Estimated by a model fitted to DFT

crystal; functional; remark; work of interfacial separation [J/m2]
orthorhombic SrRuO3(100)/orthorhombic P(010) junction; estimated r2SCAN+rVV10; this method failed a lab check: work of separation; 0.84
cubic ZnSe2(100)/tetragonal Bi2OS2(001) junction; estimated r2SCAN+rVV10; -; 0.33
tetragonal Ir3Si(101)/cubic AlP(110) junction; estimated r2SCAN+rVV10; this method failed a lab check: work of separation; 2.8
1T'-MoTe2(001)/rhombohedral Y6WO12(11-20) junction; estimated r2SCAN+rVV10; this method failed a lab check: work of separation; 0.51
orthorhombic PtGe(101)/orthorhombic YSi(010) junction; estimated r2SCAN+rVV10; -; 3.02
Cmcm CaSO4(100) on P42/mnm MgF2(110); estimated r2SCAN+rVV10; -; 1.1
tetragonal TaMoN(001)/α-V3S(110) junction; estimated r2SCAN+rVV10; -; 3.43
Pm-3n V3Sn(100) on Pm-3m YAg(110); estimated r2SCAN+rVV10; -; 2.58